- CoPt/GaP(110) contact: ML-DFT-r2SCAN γ$_{int}$ 0.53 J/m²
- V$_{2}$AlC/β-Ga$_{2}$O$_{3}$(100) contact: ML-DFT-r2SCAN γ$_{int}$ -1.01 J/m²
- Sc$_{2}$Pt/CdS(0001) contact: ML-DFT-r2SCAN γ$_{int}$ -1.68 J/m²
- Ta$_{3}$Sn/c-BN(001) contact: ML-DFT-r2SCAN γ$_{int}$ 3.53 J/m²
- NiGa on Si(111): ML-DFT-r2SCAN γ$_{int}$ 0.38 J/m²
- AuPb3 on CdZnTe2(110): ML-DFT-r2SCAN γ$_{int}$ 0.34 J/m²
- Zr$_{3}$Si$_{2}$/H-terminated diamond(100) contact: ML-DFT-r2SCAN γ$_{int}$ 2.17 J/m²
- Ir$_{2}$Si/CdZnTe$_{2}$(001) contact: ML-DFT-r2SCAN γ$_{int}$ 1.19 J/m²
- PdZn/AlGaAs$_{2}$(001) contact: ML-DFT-r2SCAN γ$_{int}$ 0.94 J/m²
- Be5Au on AlP(001): ML-DFT-r2SCAN γ$_{int}$ 1.05 J/m²
- IrSn/CdS(0001) contact: ML-DFT-r2SCAN γ$_{int}$ 0.72 J/m²
- WNi$_{4}$/Si(110) contact, with Se segregation: ML-DFT-r2SCAN γ$_{int}$ -0.32 J/m²